{"formula": "Mn₁₄Zn₇HgS₂₉ (manganese zinc mercury sulfide)", "sg": "Fd3̄m", "xc": "ML-GGA-PBEsol", "room-temperature resistivity [uOhm cm]": 121}
{"formula": "La₆BiB₁₅Pd₅C₃", "sg": "P4/mmm", "xc": "ML-r²SCAN", "room-temperature resistivity [uOhm cm]": 52}
{"formula": "Cr₂Mn₅CuB₈ (chromium manganese copper boride)", "sg": "Pm", "xc": "ML-r²SCAN", "room-temperature resistivity [uOhm cm]": 48}
{"formula": "SmGdB₄Pt₂O", "sg": "I4/mmm", "xc": "ML-PBEsol + spin-orbit coupling", "room-temperature resistivity [uOhm cm]": 43.9}
{"formula": "Mn₄Ge₃Sb₉Pt₂", "sg": "P3", "xc": "ML-r²SCAN", "room-temperature resistivity [uOhm cm]": 81}
{"formula": "YGa₃ intermetallic", "sg": "Pm3̄m", "xc": "ML-r²SCAN", "room-temperature resistivity [uOhm cm]": 14.9}
{"formula": "ThAg₂ intermetallic", "sg": "P6₃/mmc", "xc": "ML-PBEsol + spin-orbit coupling", "room-temperature resistivity [uOhm cm]": 49}
{"formula": "Cu3In", "sg": "Fm-3m", "xc": "ML-r²SCAN", "room-temperature resistivity [uOhm cm]": 5.5}
{"formula": "LaNiZn intermetallic", "sg": "P2₁3", "xc": "ML-r²SCAN", "room-temperature resistivity [uOhm cm]": 77}
{"formula": "CoTi₂WN₅ (cobalt titanium tungsten nitride)", "sg": "Cmme", "xc": "ML-r²SCAN", "room-temperature resistivity [uOhm cm]": 84}
{"formula": "HfZrCu4Al2", "sg": "P-6m2", "xc": "ML-r²SCAN", "room-temperature resistivity [uOhm cm]": 29.9}
{"formula": "Nd₂PdAs₄ (neodymium palladium arsenide)", "sg": "P4̄m2", "xc": "ML-r²SCAN", "room-temperature resistivity [uOhm cm]": 35.5}
{"formula": "BaGa5As3", "sg": "Cmcm", "xc": "ML-GGA-PBEsol", "room-temperature resistivity [uOhm cm]": 76}
{"formula": "V₇NbN₈ (vanadium niobium nitride)", "sg": "Fm3̄m", "xc": "ML-r²SCAN", "room-temperature resistivity [uOhm cm]": 54}
{"formula": "Ba₂TaZn₃SiPt", "sg": "R3", "xc": "ML-r²SCAN", "room-temperature resistivity [uOhm cm]": 95}
{"formula": "NaNpTi₃C₅ (sodium neptunium titanium carbide)", "sg": "Pm3̄m", "xc": "ML-r²SCAN", "room-temperature resistivity [uOhm cm]": 53}
{"formula": "Sn3PdSeO3", "sg": "Fm-3m", "xc": "ML-r²SCAN", "room-temperature resistivity [uOhm cm]": 61}
{"formula": "Al3Cr3Mo2", "sg": "Imm2", "xc": "ML-PBEsol + spin-orbit coupling", "room-temperature resistivity [uOhm cm]": 85}
{"formula": "Y₅Ni₂As (yttrium nickel arsenide)", "sg": "P3̄m1", "xc": "ML-r²SCAN", "room-temperature resistivity [uOhm cm]": 130}
{"formula": "VMo2C2", "sg": "R-3m", "xc": "ML-GGA-PBEsol", "room-temperature resistivity [uOhm cm]": 21.8}
{"formula": "Au₈GaSb₂ (gold gallium antimonide)", "sg": "C2/m", "xc": "ML-r²SCAN", "room-temperature resistivity [uOhm cm]": 29.9}
{"formula": "Zr₅Si₃Co", "sg": "P6₃/mcm", "xc": "ML-r²SCAN", "room-temperature resistivity [uOhm cm]": 92}
{"formula": "CaPdSi₂ (calcium palladium silicide)", "sg": "Cmcm", "xc": "ML-GGA-PBEsol", "room-temperature resistivity [uOhm cm]": 20.2}
{"formula": "LaPd intermetallic", "sg": "Pm3̄m", "xc": "ML-r²SCAN", "room-temperature resistivity [uOhm cm]": 23.0}
{"formula": "PdAl intermetallic", "sg": "Pm3̄m", "xc": "ML-GGA-PBEsol", "room-temperature resistivity [uOhm cm]": 6.7}
{"formula": "Se₃Y₇Ga₄", "sg": "Immm", "xc": "ML-r²SCAN", "room-temperature resistivity [uOhm cm]": 83}
{"formula": "BaCsH₄ (barium cesium hydride)", "sg": "Cmcm", "xc": "ML-r²SCAN", "room-temperature resistivity [uOhm cm]": 54}
{"formula": "PdCu intermetallic", "sg": "P6₃/mmc", "xc": "ML-PBEsol + spin-orbit coupling", "room-temperature resistivity [uOhm cm]": 3.80}
{"formula": "ScW₃ intermetallic", "sg": "P4/nmm", "xc": "ML-r²SCAN", "room-temperature resistivity [uOhm cm]": 24.5}
{"formula": "TiSi₃ (titanium silicide)", "sg": "Immm", "xc": "ML-PBEsol + spin-orbit coupling", "room-temperature resistivity [uOhm cm]": 16.2}
{"formula": "Ca₆Mn₃Cu₂ intermetallic", "sg": "P4mm", "xc": "ML-r²SCAN", "room-temperature resistivity [uOhm cm]": 45.2}
{"formula": "Y₃MnGa₂CoRh₅", "sg": "P4/mmm", "xc": "ML-GGA-PBEsol", "room-temperature resistivity [uOhm cm]": 28.0}